Machine-learning estimates, not calculations

Task: estimate the ML-r2SCAN+rVV10 result for Pm-3n V3Sn(100) on Pm-3n V3Ge(111).
Answer: work of separation (WoS) 4.37 J m⁻²

Task: estimate the ML-r2SCAN+rVV10 result for NiB (010) deposited on CuAl (001).
Answer: work of separation (WoS) 3.6 J m⁻²

Q: What does ML-r2SCAN+rVV10 give for OsSi (110) deposited on RbHgF3 (110)?
A: The work of separation (WoS) is 2.25 J m⁻².

Task: estimate the ML-r2SCAN+rVV10 result for Cr (111) deposited on SrCl2 (111) (remark: this method failed a lab check: work of separation).
Answer: work of separation (WoS) 0.57 J m⁻²